Machine-learning estimates, not calculations

Calculations on a nearest-neighbor pair of a Ti atom occupying a Si site and substitutional Ti on the C sublattice in 4H-SiC with ML-predicted HSE06 (remark: shallow levels aren't counted) yield a (0/-1) level measured from the valence band maximum of 2.88 eV.
With ML-predicted HSE06, we obtain for a nearest-neighbor pair of an extra, interstitial Cl atom and Y in place of one Ga atom in monoclinic Ga2O3 (remark: shallow levels aren't counted) a position of the +1/0 level above the VBM of 2.65 eV.
Calculations on diffusing Cr interstitials with charge +2 in HfO2 (space group P21/c) (monoclinic) with ML-predicted r2SCAN yield a migration barrier of 2.82 eV.
With surrogate HSE, we obtain for Sn replacing Ga complexed with vanadium in an interstitial position in GaN (remark: shallow levels aren't counted) a (3+/2+) CTL above the VBM of 1.53 eV.
Calculations on a single Ti atom replacing Zr in the first coordination shell of one In atom in place of a host Zr atom in monoclinic ZrO2 with estimated HSE06 yield an energy lowering upon pairing, In_Zr(+1) + Ti_Zr(0) → In_Zr–Ti_Zr(+1) of 0.29 eV.
Calculations on the P-on-Hf substitution immediately neighbouring the Zr vacancy in HfZrO4 (space group Pc) (an ordered alloy) with ML-estimated HSE06 (remark: shallow levels aren't counted) yield an energy of the -5/-7 transition above the valence band top of 5.55 eV.
Calculations on Ca on Si's site next to Pd on Si's site in silicon with ML-estimated HSE06 (remark: shallow levels aren't counted) yield a ε(0/-1) referenced to the valence band edge of 0.95 eV.
With surrogate HSE06, we obtain for an interstitial K atom in the first coordination shell of Cl at an interstitial site in rutile SnO2 a complex binding energy, Cl_i(+1) + K_i(+1) → Cl_i–K_i(+2) of -0.09 eV.
With surrogate HSE06, we obtain for the nearest-neighbour configuration of substitutional Sn on the Al site and the S-on-O substitution in α-Al2O3 (remark: shallow levels aren't counted) a ε(+1/-1) referenced to the valence band edge of 5.74 eV.
With surrogate HSE06, we obtain for an As atom occupying an Al site paired with As replacing a N atom in w-AlN (remark: shallow levels aren't counted) a (0/-2) level measured from the valence band maximum of 4.9 eV.